Machine-learning estimates, not calculations

zinc blende GeSi, N substitutional on Si neighboring Be in an interstitial position, compositionally ordered alloy by ML-predicted HSE06 -> binding energy (positive if they attract) (between neutral defects) 1.32 eV
AlN (aluminum nitride), Li substitutional on Al neighboring the N self-interstitial by ML-HSE06 (remark: shallow levels aren't counted) -> transition level above valence band (+1/0) 1.43 eV